Q: What does ML-HSE give for copper(II) selenite (space group C2/m)?
A: The high-frequency dielectric constant ε∞ is 3.70.

Task: estimate the ML-r²SCAN result for Cs2ZnPbCl6 (space group P21/c).
Answer: high-frequency dielectric constant ε∞ (r2SCAN) 3.34

Q: What does ML-r²SCAN give for VHf5Sr24O36 (space group P-1)?
A: The high-frequency dielectric constant ε∞ is 3.70.

Q: What does ML-r²SCAN give for Tb2MgS4 (space group I-42d)?
A: The high-frequency dielectric constant ε∞ (r2SCAN) is 6.88.

Task: estimate the ML-HSE result for Ca(BH4)2 (space group P-4m2).
Answer: high-frequency dielectric constant ε∞ 2.61

Task: estimate the ML-HSE result for MoCdSr2O6 (space group Fm-3m).
Answer: high-frequency dielectric constant ε∞ 4.37

Q: What does ML-r²SCAN give for NiZn4S5 (space group C2)?
A: The high-frequency dielectric constant ε∞ (r2SCAN) is 6.54.

Q: What does ML-r²SCAN give for PdScSbO6 (space group P312)?
A: The high-frequency dielectric constant ε∞ is 5.74.

Q: What does ML-r²SCAN give for SrYAgSeS2 (space group Cmcm)?
A: The high-frequency dielectric constant ε∞ is 5.96.

Task: estimate the ML-r2SCAN and r2SCAN+rVV10 result for Rb4PdP2S8 (space group P-1).
Answer: high-frequency dielectric constant ε∞ 3.88

Task: estimate the ML-r²SCAN result for Sr2Au2O5 (space group P3121).
Answer: high-frequency dielectric constant ε∞ (r2SCAN) 4.70

Q: What does ML-r²SCAN give for IrAg2Sr2O6 (space group C2/m)?
A: The high-frequency dielectric constant ε∞ is 5.97.

Task: estimate the ML-r²SCAN result for Ba3SrY4Mn4S16 (space group P-3).
Answer: high-frequency dielectric constant ε∞ (r2SCAN) 7.10

Task: estimate the ML-PBEsol+U result for VPdF5 (space group C2/c).
Answer: high-frequency dielectric constant ε∞ 3.46

Task: estimate the ML-r²SCAN result for Li12K3RbSi4O16 (space group I4/m).
Answer: high-frequency dielectric constant ε∞ (r2SCAN) 2.60

Task: estimate the ML-r²SCAN result for TaC2O6 (space group P1).
Answer: high-frequency dielectric constant ε∞ (r2SCAN) 3.36